Output of a DFT surrogate (not simulated directly).

Crystal  Space group  Theory  Result
LaNa2CsCl6  R3  ML-r²SCAN+rVV10  hole mass 13 mₑ
GaK3Se3  P2_1/c  ML-r²SCAN+rVV10  hole mass 5 mₑ
K4GeBAsP2  P1  ML-r²SCAN+rVV10  hole mass 2.0 mₑ
YBe3BiCF8  P422  ML-r2SCAN  hole mass 3 mₑ
VO4S  P2_1/c  ML-r²SCAN+U  hole mass 8 mₑ
Sr2NbAl3SiMoO14  P2/c  ML-r²SCAN+rVV10  hole mass 5 mₑ
C15H10ClNLa4S  P-1  ML-r²SCAN+rVV10  hole mass 3 mₑ
LiScVO4  Cmcm  ML-r2SCAN  hole mass 8 mₑ
UAgCs2Br6  I4/m  ML-r²SCAN+rVV10  hole mass 10 mₑ
Ga2GeSe4  C2/m  ML-HSE06 with spin-orbit coupling where it matters, averaged at 300 K, over all directions  avg. mh* at the HSE06 level 0.30 mₑ
CsAuI2Cl  I4/mmm  ML-r²SCAN+rVV10  hole mass 0.17 mₑ
CoAgRb2Br6  P-1  ML-r²SCAN+U+rVV10  hole mass 0.8 mₑ
TlNaGe2Cl8  C2/m  ML-r²SCAN+U+rVV10  hole mass 2.3 mₑ
ordered CdSe0.875S0.125  F-43m  an ML model of a calculation of effective masses (r²SCAN on HSE06's structure, without spin-orbit coupling)  average hole effective mass 0.8 mₑ
Li3Mg2TaO6  C2/m  ML-r²SCAN, averaged at 300 K, over all directions  average hole effective mass 2.3 mₑ
TlRbK2OF2  P-1  ML-r²SCAN+rVV10  hole mass 3 mₑ